crystal & symmetry & theory & ħω of the lowest plasmon [eV] \\
\hline
Zn$_5$Ti$_2$ & C2/c & ML-r2SCAN & 14.4 \\
Au$_5$Cu$_4$Mn & P4/mmm & ML-r2SCAN & 15.8 \\